These calculated values have been blurred a little, so none is exact

c-Si, complex formed by platinum on a lattice site and tin on a lattice site by approximate hybrid DFT (HSE06) -> (0/1-) CTL above the VBM 0.75 eV
monoclinic HfO<sub>2</sub>, complex formed by a substitutional zirconium impurity at the hafnium site and a hafnium monovacancy by approximate hybrid DFT (HSE06) (remark: the host may rearrange around Zr_Hf–v_Hf(0); the host may rearrange around Zr_Hf–v_Hf(-1)) -> (0/1-) CTL above the VBM 1.64 eV
wurtzite GaN, vacancy-mediated aluminum diffusion on the gallium sublattice, 3- charge state by approximate DFT (r2SCAN) -> E<sub>mig</sub> within the (0 0 1) plane 1.93 eV
diamond (C), complex formed by beryllium on a lattice site and phosphorus on a lattice site by approximate hybrid DFT (HSE06) -> pair binding energy ((Be<sub>C</sub>-P<sub>C</sub>)[0] from Be<sub>C</sub>[1-] + P<sub>C</sub>[1+], energy released on pairing) 1.6 eV